- rubidium chloride (100) on top of Rb2HgO2(001): ML-r²SCAN+rVV10 (remark: this method failed a lab check) separation work 0.28 J/m^2
- Co2GeN2S in P2/c: ML-DFT-r2SCAN K0 65 GPa
- Au18Rh15Ta2(021) slab in Cmmm: ML-DFT-r2SCAN r²SCAN adsorption energy of H -0.53 eV
- calcium(001) on an aluminum nitride (10−10) (wurtzite type) substrate: ML-r²SCAN+rVV10 (remark: this method failed a lab check) ideal work of separation (W_sep) 1.58 J/m^2